Q: What does ML-r²SCAN give for TiMnRuGe in F-43m?
A: The intraband plasma frequency is 2.45 eV.

Task: estimate the ML-r²SCAN result for RhRu7Si8 in Pm-3m, No. 221.
Answer: intraband plasma frequency 5.42 eV

Q: What does ML-r²SCAN give for Cu3La in P6_3/mmc, No. 194?
A: The intraband plasma frequency is 3.84 eV.

Q: What does ML-r²SCAN give for Zn2Ca3Sr3 in Cmcm, No. 63?
A: The intraband plasma frequency is 2.42 eV.

Task: estimate the ML-r²SCAN result for Li8N in P4_2/mnm, No. 136.
Answer: intraband plasma frequency 4.08 eV

Task: estimate the ML-r²SCAN result for Cu5Rh in C2/m, No. 12.
Answer: intraband plasma frequency 5.14 eV

Q: What does ML-r²SCAN give for Co5Ca2C4 in Fmmm, No. 69?
A: The intraband plasma frequency is 2.82 eV.

Task: estimate the ML-r²SCAN result for PtSr2Si6 in P6/mmm, No. 191.
Answer: intraband plasma frequency 4.94 eV

Task: estimate the ML-r²SCAN result for Bi2AuPd2 in Immm, No. 71.
Answer: intraband plasma frequency 5.47 eV

Q: What does ML-r²SCAN give for CuWO3 in Cm?
A: The intraband plasma frequency is 1.51 eV.

Task: estimate the ML-r²SCAN result for GaDy2Ge2 in C2/m, No. 12.
Answer: intraband plasma frequency 2.51 eV

Q: What does ML-r²SCAN+U give for VRu2O6 in P42/mnm?
A: The intraband plasma frequency is 1.39 eV.

Task: estimate the ML-r²SCAN result for SnAg2Ca2 in Immm, No. 71.
Answer: intraband plasma frequency 2.89 eV

Task: estimate the ML-r²SCAN result for Mg2TiP5Ir6Pb in P1, No. 1.
Answer: intraband plasma frequency 1.91 eV

Task: estimate the ML-r²SCAN result for In3Ni2Si3 in Cmcm.
Answer: intraband plasma frequency 4.77 eV

Q: What does ML-r²SCAN+rVV10 give for PtRhBa2N in P4/mmm, No. 123?
A: The intraband plasma frequency is 3.61 eV.

Q: What does ML-r²SCAN give for SnAu2La2 in P4/mbm, No. 127?
A: The intraband plasma frequency is 3.69 eV.

Q: What does ML-r²SCAN give for ZnCu2MgY4 in R-3m, No. 166?
A: The intraband plasma frequency is 3.55 eV.

Q: What does ML-r²SCAN give for TiW4Si3 in I4/mcm?
A: The intraband plasma frequency is 2.80 eV.

Task: estimate the ML-r²SCAN result for ZrScCSe in P6_3mc, No. 186.
Answer: intraband plasma frequency 3.46 eV

Task: estimate the ML-r²SCAN result for Sc3Co2Ga4 in C2/m.
Answer: intraband plasma frequency 2.19 eV

Q: What does ML-r²SCAN give for AlNi3Si6 in R-3m, No. 166?
A: The intraband plasma frequency is 5.25 eV.

Q: What does ML-r²SCAN+U give for Mn4Cu3O12 in Immm, No. 71?
A: The intraband plasma frequency is 1.14 eV.

Task: estimate the ML-r²SCAN result for ErCu2Si2 in I4/mmm.
Answer: intraband plasma frequency 5.00 eV

Q: What does ML-r²SCAN give for Co5In2Zn2Be5Pa2 in I4/mcm, No. 140?
A: The intraband plasma frequency is 2.25 eV.

Q: What does ML-r²SCAN give for PdInMn2Er in Pmmn, No. 59?
A: The intraband plasma frequency is 2.43 eV.

Task: estimate the ML model of the bands' velocities (r²SCAN, with PBEsol's spin-orbit correction) result for BaMo6Pt4Au4 in P42/mmc.
Answer: r2SCAN plasma frequency 2.98 eV

Task: estimate the ML-r²SCAN result for Zn31In3Ni2Ag6 in R-3m.
Answer: intraband plasma frequency 5.08 eV

Task: estimate the ML-r²SCAN result for Zr3Pt2IrLa3 in P-62m, No. 189.
Answer: intraband plasma frequency 2.92 eV

Q: What does ML-r²SCAN give for Cr12MnZr8Mg3 in C2/m, No. 12?
A: The intraband plasma frequency is 1.82 eV.

Q: What does ML-r²SCAN give for Ir3Ru2Co in P2_1/m, No. 11?
A: The intraband plasma frequency is 4.30 eV.

Q: What does ML-r²SCAN+rVV10 give for GaY4Se3 in Pm-3m, No. 221?
A: The intraband plasma frequency is 3.40 eV.